compound  method  remark  result
amorphous Fe73Ni22Nb5  ML-r²SCAN  a learned potential made the glass  formation energy per atom 0.09 eV atom⁻¹
monolayer BiOCl/Fe(110)  ML-r²SCAN+rVV10 with HSE06 band edges  this method failed a lab check  ΦBn -0.40 eV